Approximate values from a learned model (not first-principles results):

Crystal & Theory & Result \\
\hline
sillenite Bi$_{12}$SiO$_{20}$ (100) on cubic AlAs (110) & ML-r2SCAN+rVV10 with HSE06 band edges & valence band offset ΔE$_v$ (positive if lower in AlAs) -1.80 eV \\
Imma NiFe2O4(010) [spinel (110)] on R-3 BaSnF6(11-20) & ML-r2SCAN+rVV10 with HSE06 band edges & valence band offset ΔE$_v$ (positive if lower in BaSnF$_6$) 4.66 eV \\